crystal, space group, theory, remark, highest zone-center phonon [cm⁻¹]
P2N, #162, ML-r2SCAN meta-GGA, without LO-TO splitting, 972
NaAlPdF6, P-3m1, ML-r²SCAN+rVV10, without LO-TO splitting, 642
Cs3GeTeS3, #12, ML-r²SCANh, without LO-TO splitting, 447
FeTe2Se4, Pbcn, ML-r²SCAN+U, without LO-TO splitting, 242
SrCuNi2F8, Cmmm, ML-r²SCAN+U, without LO-TO splitting, 519
GeDySe, #12, ML-r²SCAN+rVV10, without LO-TO splitting, 225
Ca2Co3O8, #2, ML-r²SCAN+U, without LO-TO splitting, 681
YSbO3, #62, ML-r2SCAN meta-GGA, without LO-TO splitting, 642
C4H10CaCl4F6N2, #15, ML-r²SCAN+rVV10, without LO-TO splitting, 3462
LuO2, R3c, ML-r2SCAN meta-GGA, without LO-TO splitting, 844
In3Bi7CS13, #158, ML-r2SCAN meta-GGA, without LO-TO splitting, 592
Gd2HfO5, #84, ML-r²SCAN+U, without LO-TO splitting, 744
Ca2MnReO6, #107, ML-PBEsol+U, without LO-TO splitting, 801
KLi3SiO4, #160, ML-r2SCAN meta-GGA, without LO-TO splitting, 957
Sr2SiGe3Se9, #5, ML-r²SCAN+rVV10, without LO-TO splitting, 431
Mg4Zn9Ag2SnTe16, #2, ML-r2SCAN meta-GGA, without LO-TO splitting, 266